Rough figures, taken from calculations and perturbed at random.

Our approximate r2SCAN+rVV10 with HSE06 band edges estimate of the n-SBH for Li(110) on Si2N2O(110) (sinoite structure) is about 3.8 eV.
Property: band offset CBM(Cu3PSe4) − CBM(AlGaN2); system: enargite-type Cu3PSe4(110) on top of orthorhombic AlGaN2(010) [wurtzite (10-10)]; approximate r2SCAN+rVV10 with HSE06 band edges value: -2.0 eV.
For the solute energy relative to the main interface site (substituted for Ge, second atomic layer on the Si0.75Ge0.25 side) for Ga in place of Ge or Si at the interface of Si0.75Ge0.25 on Si(001) (1.69×10¹⁴ per cm²) (remark: the alloy is an ordered stand-in), the approximate r²SCAN value is about 0.10 eV.
For a Ba_Hf-Lu_Hf pair in monoclinic hafnium dioxide, the approximate r²SCAN lowest energy found at a separation of 4.54 Å relative to the nearest-neighbor pair (charge state -3) is about 0.04 eV.
Next is In0.5625Al0.25Ga0.1875As/In0.3125Ga0.6875As0.4375Sb0.5625 on GaSb(001), where approximate HSE06 with spin–orbit coupling puts the band offset CBM(In0.3125Ga0.6875As0.4375Sb0.5625) − CBM(In0.5625Al0.25Ga0.1875As) at 0.0 eV.
The approximate r2SCAN with HSE06 band edges value of the n-SBH for a PdIn contact on CdZnTe2(001) (remark: this method failed a lab check: a barrier's change between two contacts on one III–V crystal; this method failed a lab check: a barrier's change between two nitrides or other such compounds on Si or Ge) is 0.7 eV.
Approximate r²SCAN puts the unrelaxed work of adhesion for a BiNi/HfO2 stack (remark: a learned potential made the glass) at 0.7 J/m2.
